Estimates, from a fitted model

For each compound: ML-estimated mean atomic volume [Å³/atom]; ML-estimated Debye temperature θ_D [K]; ML-estimated tensile modulus [GPa]
TaTe2I6 39.2 110 18.9
RbAuBr4O12 16.34 200 28.9
Eu4F6O (P63mc, hexagonal) 16.40 290 84
Ti5P7Ni9 12.16 500 234
Cl4Cs2O14Pd3 17.74 180 21.3
ClOW 16.92 260 102
As3Ba3Cd2F7Se6 23.2 200 40.5
SbVO5 13.83 400 100
H3GaBr3NC2 19.30 160 13.2
NiAs5HO14 11.88 420 99
As3ClMn2O12Sr3 14.65 370 88
B2Ce (P6/mmm, hexagonal) 12.77 550 267
Mn4O10PbW 11.48 390 150
Pnma Rb3Cu2Te4 34.5 150 24.5
AgEuAsS3 22.9 210 45.2
O2Sb2Te3 25.2 170 37.0